Machine-learning estimates, not calculations

When P6/mmm ZrB2(10-11) on P42/mnm GeO2(110) is calculated with surrogate r2SCAN+rVV10 (remark: this method failed a lab check: work of separation), the work of separation per unit area is 1.7 J/m^2.
We ran surrogate r2SCAN+rVV10 on a monoclinic Cu₂GeS₃ (010)/trigonal CaCd₂Sb₂ (0001) stack and found that its work of separation per unit area is 0.6 J/m^2.
We ran surrogate r2SCAN+rVV10 on I4/mcm Zr2Si(211) on Pm-3m AuZn(110) and found that its work of separation per unit area is 2.9 J/m^2.
When a hexagonal Ru (0001)/tetragonal TiSb₂ (112) stack is calculated with surrogate r2SCAN+rVV10, the work of separation per unit area is 3.4 J/m^2.